# ML estimates

## GaAsSb (Sb content 25%)/Al0.6875Ga0.3125As0.625Sb0.375 heterostructure grown on In0.25Ga0.75As(001)
ML-HSE06 + SOC results
remark: this method failed a lab check
VBM of GaAs0.75Sb0.25 relative to Al0.6875Ga0.3125As0.625Sb0.375: 0.2 eV

## triclinic Hf12H28Cl2CuN4O10 (P-1)
ML-r2SCAN+rVV10 results
estimated electronic band gap: 0.1 eV